Surrogate-model predictions

formula & case & method & remark & result \\
\hline
monoclinic hafnium oxide & Sr-Br pair (Sr_Hf–Br_O) & surrogate HSE06 & - & complex binding energy (positive = bound) for neutral pair from neutral constituents 5.14 eV \\
alpha-alumina & In-Be pair (In_Al–Be_Al) & surrogate HSE06 & shallow levels aren't counted & (1-/3-) defect level above the top of the valence band 8.03 eV \\